Q: What does ML-DFT-r2SCAN give for a (10-14)-oriented surface of Cs2YSb4O12F (space group R-3) (from the bulk band edges)?
A: The ionization energy is 7.2 eV.

Task: estimate the ML-DFT-r2SCAN result for LuIn9Ga2O18 (space group Ibam) (temperature: 300).
Answer: mean lattice thermal conductivity with one isotope of each element at 300 K by the Boltzmann equation in r2SCAN 6 W/(m K)

Q: What does ML-r²SCAN+rVV10 give for H12C9SN6 (space group P-1)?
A: The estimated band gap is 3.0 eV.

Q: What does ML-DFT-r2SCAN give for Ho6YP3S6 (space group P-31m)?
A: The bulk modulus is 69 GPa.

Task: estimate the ML-r²SCAN with HSE06 band edges result for ZrNi2Ga on AlSb(110) (remark: this method failed a lab check).
Answer: electron barrier 0.8 eV

Q: What does ML-DFT-r2SCAN give for a (210)-oriented surface of Rb6Na4NbPd4O12 (space group Pmma)?
A: The surface energy is 0.5 J/m2.

Task: estimate the ML-DFT-HSE06 result for BaYScTiO6 (space group Pmc2_1).
Answer: electronic permittivity 4.4

Task: estimate the ML model of the study of adsorption in HSE06+D4 (starting from r²SCAN's structures) result for a (130)-oriented surface of LiPdZn4 (space group Cmcm).
Answer: adsorption energy of S by HSE06+D4 -1.7 eV

Q: What does ML-r²SCAN+U give for a (100)-oriented surface of NiMnSi2O6 (space group C2/c) (from the bulk band edges)?
A: The ionization energy is 4.9 eV.

Q: What does ML-DFT-HSE06 give for At2Se5 (space group I4/m)?
A: The electronic permittivity is 12.

Q: What does ML-DFT-HSE06 give for an aluminum-for-beryllium substitution in HgBeTe2 (space group I-42d) (remark: further charges may be stable)?
A: The transition level above valence band (+1/0) is 1.9 eV.

Q: What does an ML model of a dielectric-dependent hybrid + spin-orbit coupling give for YGa0.75Lu0.25O3/Sr0.5Pb0.5TiO3 on BaTiO3(001) (remark: this method failed a lab check)?
A: The electron barrier from the first layer into the second is -2.3 eV.

Q: What does ML-r²SCAN+rVV10 give for Be7AlAsTe7 (space group Pmm2)?
A: The estimated band gap is 1.9 eV.

Q: What does ML-DFT-r2SCAN give for the (001) surface of Ti6TaRh5 (space group Immm)?
A: The work function is 4.3 eV.

Task: estimate the ML-DFT-r2SCAN result for a stack with a mixed oxide of uranium (75%) and calcium (25%) between amorphous SiO2 and amorphous HfO2 (remark: a learned potential made the glass; this method failed a lab check; the HfO2 is largely crystalline).
Answer: threshold shift -0.29 V

Task: estimate the ML-r²SCAN+U result for Zn2Mn3O8 (space group P4_332).
Answer: hole mass 7 m_e